Machine-learning estimates, not calculations

[ML-predicted r²SCAN+rVV10] Pmmn RuB2(001) on Fm-3m CaS(100) (remark: this method failed a lab check: work of separation): work of separation (WoS) = 1.25 J m⁻²
[ML-predicted r²SCAN+rVV10] ZnSiAs2(100) covered by KMgF3(100): work of separation (WoS) = 0.24 J m⁻²
[ML-predicted r²SCAN+rVV10] Ag(111) covered by Ti8C5(01-12): work of separation (WoS) = 2.1 J m⁻²
[ML-predicted r²SCAN+rVV10] Si(100) covered by NbO(100) (remark: this method failed a lab check: work of separation): work of separation (WoS) = 3.26 J m⁻²
[ML-predicted r²SCAN+rVV10] Ni3C(10-14) covered by TaAs2(20-1): work of separation (WoS) = 3.23 J m⁻²
[ML-predicted r²SCAN+rVV10] SiO2(110) (rutile structure) covered by Ir(001) (remark: this method failed a lab check: a work of adhesion's change between two substrates): interfacial cleavage energy = 0.92 J m⁻²
[ML-predicted r²SCAN+rVV10] ThGe(100) covered by V3Sb(100): work of separation (WoS) = 2.35 J m⁻²
[ML-predicted r²SCAN+rVV10] R-3 ZnPtF6(01-12) on I-42d AgGaTe2(110): work of separation (WoS) = 0.4 J m⁻²
[ML-predicted r²SCAN+rVV10] NdSe(100) covered by Nb6C5(110): work of separation (WoS) = 2.03 J m⁻²
[ML-predicted r²SCAN+rVV10] hexagonal BN(0001) covered by Ru(0001) (remark: this method failed a lab check: work of separation): work of separation (WoS) = 0.45 J m⁻²
[ML-predicted r²SCAN+rVV10] cubic C(111) covered by LaRu2(111) (remark: this method failed a lab check: work of separation): work of separation (WoS) = 4.38 J m⁻²
[ML-predicted r²SCAN+rVV10] CrSb(10-10) covered by Ag(100): work of separation (WoS) = 1.45 J m⁻²